Pb0.5Ba0.5HfO3/PbSn0.25Zr0.75O3 heterojunction, coherently strained to (001)-oriented Ca0.5Pb0.5HfO3 / an ML model of a dielectric-dependent hybrid + spin-orbit coupling (remark: this method failed a lab check) / valence band offset E_v(first layer) − E_v(second layer): -0.18 eV
Hf3Ag/a-Al2O3 interface, interfacial oxygen 4.5 nm⁻² / ML-r²SCAN (remark: a learned potential made the glass; this method failed a lab check) / WF_eff: 3.67 eV
P6_3/m Ti3Se4(10-10)/Fm-3m lithium bromide (100) / ML-r2SCAN+rVV10 with HSE06 band edges (remark: this method failed a lab check) / n-type Schottky barrier: 1.89 eV
Pd5Te4 (space group P2), (10-1) surface / ML-r2SCAN+rVV10 / WF: 4.92 eV
CaCu2ZrO4 (space group Pbcm) / ML-r²SCAN / hole effective mass m_p*: 4.2 m_0
Ca0.5Sr0.5TiO3/barium titanate heterojunction, coherently strained to (001)-oriented BaTiO3 / an ML model of a dielectric-dependent hybrid + spin-orbit coupling (remark: this method failed a lab check) / conduction band offset E_c(second layer) − E_c(first layer): -0.25 eV
Mg4Ir3O10 (space group Cmce), (001) slab / ML-r²SCAN / surface energy per unit area: 1.32 J/m²
Co(0001) on BaO-ended BaSnO3(001) (cubic perovskite structure) / ML-r2SCAN+rVV10 (remark: this method failed a lab check) / work of separation: 0.87 J/m²